These calculated values have been blurred a little, so none is exact

Q: What does approximate HSE06 give for Sr on Hf's site next to interstitial Li in monoclinic HfO2 (remark: the host may rearrange around Sr_Hf(0))?
A: The binding energy (positive if they attract) (between neutral defects) is 4.24 eV.